Note: every value here is a machine-learned estimate of the named method's result; none was calculated or measured. Some random noise has been added.

For a system consisting of an interface holding carbon at 5.1 atoms per nm² between CuZn(110) and Zr-terminated Zr₂SnC(0001) (211 MAX type) (remark: this method has passed no lab check, and failed one on pairs that react), the ML-r2SCAN+rVV10 work of separation (relaxed, with the impurity staying on whichever surface gives the lower energy) is about 3.7 J m-2.
With ML-r2SCAN+rVV10, the relaxed separation energy per unit area for Cu(001) deposited over 12.6 atoms of silicon per square nanometre on B-terminated TiB₂(0001) (aluminium diboride type) (remark: this method has passed no lab check, and failed one on pairs that react) is 3.28 J m-2.
Our ML-r²SCAN estimate of the relaxed separation work (lower of the values for leaving the impurity on the film or on the substrate) for the interface between Ni(111) and Ti-terminated Ti₃AlC₂(0001) (312 MAX type) containing 7.7 atoms of chlorine per square nanometre (remark: not checked against measurements) is 1.0 J m-2.
For CuAu(101) on TiSi₂(010) (C49 structure) with hydrogen impurities at 8.8e14 cm⁻² where the two meet (remark: not checked against measurements), we find the ML-r²SCAN interfacial work of separation (both surfaces relaxed, impurity retained by the one that binds it more strongly) to be 1.2 J m-2.
Here the relaxed film-substrate work of separation for Y-terminated YB₂(112̄1) (aluminium diboride type) covered first with 8.4 atoms of carbon per square nanometre and then with NiAl(110) (remark: this method has passed no lab check, and failed one on pairs that react) is given by ML-r2SCAN+rVV10 as 1.2 J m-2.
ML-r²SCAN puts the film-substrate work of separation (including relaxation, with the impurity remaining on the surface where it is more stable) for an overlayer of Bi(0001) on Mo₂C(111) (ζ-Fe2N type) with 4.1 hydrogen atoms per square nanometre at the buried interface (remark: not checked against measurements) at 1.0 J m-2.
[ML-r2SCAN+rVV10] The interfacial work of separation for V(110) on YOF(0001) (rhombohedral oxyfluoride type) with nitrogen at a dose of 2.0e14 cm^-2 trapped beneath the film (remark: this method failed a lab check: a work of adhesion's change between two substrates) is 0.82 J m-2.
For a system consisting of the interface between TiN(001) and TiSi-terminated Ti₅Si₃(0001) (Mn5Si3 type) containing an amount of oxygen equivalent to 2/3 ML (remark: not checked against measurements), the ML-r²SCAN relaxed interfacial work of separation is about 0.8 J m-2.
When Ca(111) deposited over 5.2 atoms/nm² of hydrogen on Al-terminated Ti₂AlC(0001) (211 MAX type) (remark: this method has passed no lab check, and failed one on pairs that react) is treated with ML-r2SCAN+rVV10, the relaxed work of separation (impurity left on the energetically preferred surface) is 1.47 J m-2.
Checked the ML-r²SCAN relaxed adhesion energy (work per area to split the interface, minimized over which surface keeps the impurity) for Au(111)/Nb-terminated NbB₂(0001) (aluminium diboride type) with an amount of fluorine equivalent to 1 ML between film and substrate (remark: not checked against measurements) and got 0.08 J m-2.
The short answer is that the ML-r2SCAN+rVV10 interfacial work of separation for the Ir(001)/Al₂O₃(100) (β-gallia structure) interface after the addition of nitrogen at 6.1 atoms per nm² (remark: this method failed a lab check: a work of adhesion's change between two substrates) is 1.03 J m-2.
When the Cr(110)/SiO₂(101) (α-cristobalite structure) boundary decorated with fluorine at an areal density of 10.6 nm^-2 (remark: not checked against measurements) is treated with ML-r²SCAN, the relaxed separation work is about 0.1 J m-2.
The ML-r2SCAN+rVV10 relaxed adhesion energy (work per area to split the interface, minimized over which surface keeps the impurity) for Sb(0001) on V-terminated SrVO₃(001) (cubic perovskite type) with oxygen at a dose of 4.9e14 cm^-2 between them (remark: this method has passed no lab check, and failed one on pairs that react) is about 0.6 J m-2.
The relaxed adhesion energy (work per area to split the interface, minimized over which surface keeps the impurity) for a film of Sn(100) on ZrO₂(001) (tetragonal zirconia structure) with 12.0 atoms/nm² of oxygen at the interface (remark: this method failed a lab check: a work of adhesion's change between two substrates), according to ML-r2SCAN+rVV10, is about 0.8 J m-2.
As for the Mo(110)-on-Sr-terminated SrZrO₃(101) (orthorhombic perovskite type) interface carrying an amount of oxygen equivalent to 0.67 ML (remark: this method failed a lab check: a work of adhesion's change between two substrates), the relaxed film-substrate work of separation with ML-r2SCAN+rVV10 comes out at 1.3 J m-2.
Our ML-r²SCAN estimate of the work of separation for the Nb(110)-on-Ru-terminated RuSi(111) (caesium chloride type) interface carrying 0.80 ML of hydrogen (remark: not checked against measurements) is 2.92 J m-2.
When the Rh(001)/ZnGa₂O₄(001) (spinel type) interface with an amount of nitrogen equivalent to 0.20 ML (remark: this method failed a lab check: a work of adhesion's change between two substrates) is treated with ML-r2SCAN+rVV10, the relaxed film-substrate work of separation is 1.3 J m-2.
Based on ML-r2SCAN+rVV10, the relaxed work of separation (cost per unit area of detaching the film, with the impurity on the more favourable face) for the interface between Au(001) and W₂B(101) (CuAl2 type) containing zirconium at a coverage of 0.90 ML (remark: this method has passed no lab check, and failed one on pairs that react) is estimated at 4.23 J m-2.
